These calculated values have been blurred a little, so none is exact.

The entry for a complex of an interstitial H atom and a missing O atom in α-aluminum oxide (remark: the atom fills the vacancy) records the approximate HSE06 metastable transition level above valence band (+2/+1) as 0.0 eV.
At the approximate r²SCAN level, the upper bound on the migration barrier (within the (0 0 1) plane) for S_i diffusion in beryllium oxide (P6_3mc, wurtzite, 2+ charge state) is 1.09 eV.
The metastable transition level above valence band (0/-1) obtained with approximate r²SCAN for a complex of an O self-interstitial and an interstitial H atom in hexagonal lanthana is about 0.19 eV.
The entry for a Sc3Hf electrode on a-SiO2 (remark: a learned potential made the glass) records the approximate r²SCAN unrelaxed work of separation as 4.25 J/m².
Density functional theory with approximate r2SCAN+rVV10 puts the work of separation for hexagonal Ti2AlC(0001) deposited on tetragonal Zr3Ge(110) at 3.78 J/m².
The approximate r²SCAN data give the free energy of segregation to grain boundaries for Be in Al at 700 K as about -0.4 eV.
The value we adopt for the approximate r2SCAN (VASP, relaxed) segregation energy from the bulk of Ga for Si in plane 1 (site 1, with 1 Ti, 1 Ge and 3 Si as neighbours) at a contact of amorphous Ti0.50(Si,Ge)0.50 on Si0.5Ge0.5, sample 17 is about -0.88 eV.
Method: approximate r²SCAN; property: upper bound on the migration barrier (in all three dimensions); structure: Zn_i diffusion in tin monoxide (P4/nmm, tetragonal, 2+ charge state); value: about 1.48 eV.
Going by approximate r²SCAN, the metastable transition level above valence band (0/-1) for a complex of a substitutional Mg impurity at the Sc site and a substitutional F impurity at the O site in cubic scandia (Ia-3) should be about 4.59 eV.
Entry for the Mo Σ27(552) GB with interstitial C at site 2 and S substituting for Mo at the compressed site: approximate HSE06 (VASP, on a learned potential's structure, coarse mesh) segregation energy per defect = about -2.1 eV.
Entry for amorphous Ti0.8Mg0.2O1.8 on 4H-SiC (remark: a learned potential made the glass; this method failed a lab check: barrier for electrons): approximate r2SCAN with hybrid band edges electron barrier = -0.5 eV.
